Machine-learning estimates, not calculations

cubic BaNbO3(100)/cubic NbO(110) | ML-r²SCAN+rVV10 | interfacial work of separation 1.82 J m⁻²
orthorhombic W2C(111)/rutile IrO2(110) | ML-r²SCAN+rVV10 | interfacial work of separation 4.06 J m⁻²